Gd1 Mo1 O5 in Cm by ML-r2SCAN+U and HSE06 => maximum thickness-mode electromechanical coupling coefficient k_t² 4.00 %
Ca1 In1 Ir6 P3 in P-6m2 by ML-r2SCAN meta-GGA => interband ε_2 at 0.75 eV 30.5
Li2CO3 (001) with a Cr (110) overlayer by ML-r2SCAN+rVV10 => vertical distance across the interface 2.25 angstrom
Mn1 Sb8 in Immm by ML-r2SCAN meta-GGA => bulk modulus 44 GPa
Cu6 Ge4 La9 Pd1 in I4/mcm by ML-r2SCAN meta-GGA => rms Fermi velocity ⟨v_F²⟩^(1/2) 2.06 ×10⁵ m/s
lithium selenide (Li2Se) in P-62m by ML-r2SCAN meta-GGA => cohesive energy 3.24 eV per atom
Si-ended RuSi (111) with a Ni (111) overlayer by ML-r2SCAN+rVV10 => vertical distance across the interface 1.68 angstrom
K2InTe2 in R-3m by ML-r2SCAN+rVV10 => ρ_calc 3.95 g/cm3
Al1 O6 Ta1 Ti1 in P-31c by ML-r2SCAN with spin–orbit coupling => valence-band spin splitting Δ_v 0.00 meV
Be (0001) (P6_3/mmc) contact to BiOI (001) (P4/nmm) by ML-r2SCAN+rVV10 with HSE06 band edges (remark: this method failed a lab check) => Schottky barrier Φ_p 1.75 eV
Mn1 Sc3 Se8 Y1 Zn1 in Cc by ML-r2SCAN meta-GGA => estimated band gap volume deformation potential 2.83 eV
Na2MoO2F4 in P21/c by ML-r2SCAN meta-GGA => C11 50 GPa